formula & functional & remark & conduction band offset (second layer relative to the first layer) [eV] \\
\hline
In0.6875Al0.3125As0.8125P0.1875/Ga0.8125Al0.1875Sb interface, pseudomorphic on AlAs0.25Sb0.75(001) & ML-HSE06 with spin–orbit coupling & this method failed a lab check & 0.64 \\
Ge0.625Si0.375/Ge0.8125Si0.1875 interface, pseudomorphic on Si0.5Ge0.5(001) & ML-HSE06 with spin–orbit coupling & this method failed a lab check & 0.09 \\
Ga0.8125In0.1875N/In0.1875Al0.375Ga0.4375N interface, pseudomorphic on Al0.5Ga0.5N(10−10) & ML-HSE06 with spin–orbit coupling & this method failed a lab check & 0.38 \\
GaSb0.375As0.625/InSb0.125As0.875 interface, pseudomorphic on Hg0.625Cd0.375S(001) & ML-HSE06 with spin–orbit coupling & this method failed a lab check & -0.52 \\
Ge0.6875Si0.3125/Al0.3125In0.6875P interface, pseudomorphic on In0.625Al0.375P(001) & ML-HSE06 with spin–orbit coupling & this method failed a lab check & 0.42 \\
Cd0.625Zn0.375Se/Cd0.5625Mg0.4375S0.6875Te0.3125 interface, pseudomorphic on InAs(001) & ML-HSE06 with spin–orbit coupling & this method failed a lab check & 0.43 \\
In0.875Ga0.125As/GaAs0.875Sb0.125 on GaAs(001) & ML-HSE06 with spin–orbit coupling & this method failed a lab check & 0.54 \\
In0.75Ga0.25As0.9375P0.0625/In0.4375Al0.4375Ga0.125As interface, pseudomorphic on InP(001) & ML-HSE06 with spin–orbit coupling & this method failed a lab check & 0.54 \\
In0.3125Al0.375Ga0.3125As0.25Sb0.75/Al0.4375Ga0.5625As0.25Sb0.75 interface, pseudomorphic on GaSb(001) & ML-HSE06 with spin–orbit coupling & this method failed a lab check & 0.14 \\
ZnS/Ge0.78125Si0.21875 interface, pseudomorphic on Al0.25Ga0.75As(110) & ML-HSE06 with spin–orbit coupling & this method failed a lab check & 0.02 \\
In0.625Al0.375As/In0.5Al0.5As0.5P0.5 on Cd0.625Mg0.375S(110) & ML-HSE06 with spin–orbit coupling & this method failed a lab check & 0.33 \\
InP0.9375As0.0625/In0.25Al0.75As0.875Sb0.125 interface, pseudomorphic on InAs0.5Sb0.5(001) & ML-HSE06 with spin–orbit coupling & this method failed a lab check & 0.46 \\
In0.8125Al0.0625Ga0.125P/Zn0.1875Cd0.8125Se0.5625Te0.4375 interface, pseudomorphic on InP(110) & ML-HSE06 with spin–orbit coupling & this method failed a lab check & 0.06 \\
Ga0.9375In0.0625N/In0.25Al0.4375Ga0.3125N interface, pseudomorphic on Al0.1875Ga0.8125N(0001) & ML-HSE06 with spin–orbit coupling & this method failed a lab check & -0.05 \\
Ge0.59375Si0.40625/Ge0.625Si0.375 interface, pseudomorphic on Ge(110) & ML-HSE06 with spin–orbit coupling & this method failed a lab check & 0.01 \\
Ga0.875In0.125As/Al0.375In0.625As interface, pseudomorphic on Al0.0625Ga0.9375As0.625Sb0.375(001) & ML-HSE06 with spin–orbit coupling & this method failed a lab check & 0.19 \\
Ga0.3125In0.6875P/Ga0.3125Al0.6875P interface, pseudomorphic on GaAs(110) & ML-HSE06 with spin–orbit coupling & this method failed a lab check & -0.02 \\
Ga0.25In0.75P/GaAs interface, pseudomorphic on InP(001) & ML-HSE06 with spin–orbit coupling & this method failed a lab check & -0.14 \\
In0.8125Ga0.1875As/In0.625Al0.25Ga0.125As0.75Sb0.25 on GaAs(110) & ML-HSE06 with spin–orbit coupling & this method failed a lab check & 0.27 \\
InP/AlAs interface, pseudomorphic on GaAs(001) & ML-HSE06 with spin–orbit coupling & this method failed a lab check & 0.30 \\
Ga0.3125In0.6875P/GaSb0.5As0.5 interface, pseudomorphic on In0.625Al0.375As(001) & ML-HSE06 with spin–orbit coupling & this method failed a lab check & 0.07 \\
In0.9375Ga0.0625As/AlP0.125Sb0.875 on GaSb(001) & ML-HSE06 with spin–orbit coupling & this method failed a lab check & 1.28 \\
ZnTe0.125Se0.875/Ge0.875Si0.125 interface, pseudomorphic on AlAs0.9375Sb0.0625(001) & ML-HSE06 with spin–orbit coupling & this method failed a lab check & -0.10 \\
GaP/GaAs interface, pseudomorphic on GaAs(001) & ML-HSE06 with spin–orbit coupling & this method failed a lab check & -0.01 \\